Predictions of a model fitted to DFT (not calculations):

When a neutral missing C atom in Ti₄LiC₃ (P6₃/mmc) (C-rich) is calculated with ML-r²SCAN, the energy of formation is 2.2 eV.
We ran ML-r²SCAN on a neutral missing N atom in Ti₁₆S₅N₃ (Cm) (N-rich) and found that its energy of formation is 3.8 eV.
When a neutral missing O atom in CaTiO₃ (I4/m) (O-rich) is calculated with ML-r²SCAN, the energy of formation is 5.9 eV.
We ran ML-r²SCAN on a neutral missing Se atom in LiSr₂AlAs₂Se (P2/m) (Se-rich) and found that its energy of formation is 5.1 eV.
We ran ML-r²SCAN on a neutral Co vacancy in Zr2Co (I4/mcm) (Co-rich) and found that its energy of formation is 1.6 eV.
We ran ML-r²SCAN on a neutral missing O atom in Nb₄Ni₆O₁₉ (I23) (O-rich) and found that its energy of formation is 0.5 eV.
When a neutral Cd vacancy in Hg2CdBeS4 (I-42m) (Cd-rich) is calculated with ML-r²SCAN, the energy of formation is 3.5 eV.
We ran ML-r2SCAN+U on a neutral missing O atom in MgCo₅MnO₁₂ (P1) (O-rich) and found that its energy of formation is 1.6 eV.
When a neutral missing S atom in Am₂Ti₂O₅S₂ (I4̄2m) (S-rich) is calculated with ML-r²SCAN, the energy of formation is 2.1 eV.
We ran ML-r²SCAN on a neutral missing Co atom in CoFe₇Zn₈ (P1̄) (Co-rich) and found that its energy of formation is 0.9 eV.
We ran ML-r²SCAN on a neutral missing Au atom in Ag₃AuTe₂ (Ibam) (Au-rich) and found that its energy of formation is 0.4 eV.
We ran ML-r²SCAN on a neutral missing O atom in Ca₁₀Ir₆O₂₇ (R3m) (O-rich) and found that its energy of formation is 0.6 eV.